Estimates, from a fitted model

# ML-estimated Debye temperature θ_D [kelvin]; ML-estimated bulk modulus [gigapascals]
RuOsSb: 305 220
Ta0.9Hf0.1: 246 180
Fe1 Lu1 Si1: 318 120
Ag1 Eu1 Se3 Yb1: 189 51
O2 Si2 Tm1: 436 120
Fe1 O1 S1 Se1 Yb1: 245 73
Y2.14Ce0.01Ir5B2: 296 230
Nb0.9Pb0.1: 249 160